Surrogate-model predictions

surrogate r2SCAN+rVV10 predicts that NbB(010) (CrB structure) covered by Be(0001) (remark: this method has passed no lab check, and failed one on pairs that react) has a work of separation of 4 J/m².
surrogate r2SCAN+rVV10 gives Pm-3m TmTl(110) on Ibam SiSe2(110) (remark: this method failed a lab check: work of separation) a work of separation of 1.01 J/m².
surrogate r2SCAN+rVV10 gives an Y5Si3(10-10)/Ni(111) junction a work of separation of 3.79 J/m².
surrogate r2SCAN+rVV10 predicts that Ba(110) on LaScO3(010) (orthorhombic perovskite structure) (remark: this method failed a lab check: a work of adhesion's change between two substrates) has a work of separation of 1.27 J/m².
surrogate r2SCAN+rVV10 gives AlF3(10−10) (rhombohedral trifluoride structure) covered by Li(110) (remark: this method failed a lab check: a work of adhesion's change between two substrates) a work of separation of 1.54 J/m².
surrogate r2SCAN+rVV10 gives a RuAl(100)/AlAs(110) junction (remark: this method failed a lab check: work of separation) a work of separation of 3.99 J/m².
surrogate r2SCAN+rVV10 gives LiNbO3(11−20) (lithium niobate structure) covered by Bi(0001) (remark: this method failed a lab check: a work of adhesion's change between two substrates) a work of separation of 0.29 J/m².
surrogate r2SCAN+rVV10 predicts that C2/m MgV2O6(001) on I4/mmm Cs2HgO2(101) has a work of separation of 0.22 J/m².